Estimates for ideal, clean interfaces

Within ML-r2SCAN+rVV10, monoclinic MoO₂ (010) grown on monoclinic Nb₂O₅ (100) (remark: this method failed a lab check: work of separation) is found to have an ideal work of separation of 1.17 J/m^2.